Surrogate-model predictions

4H-carborundum, substitutional indium on the carbon site complexed with substitutional oxygen on the carbon site; surrogate HSE06; binding energy (positive if they attract) (In_C(-1) + O_C(+2) → In_C–O_C(+1)): 1.73 eV
gallium mononitride, gallium vacancy complexed with lithium in an interstitial position; surrogate HSE06; binding energy (positive if they attract) (between neutral defects): 3.62 eV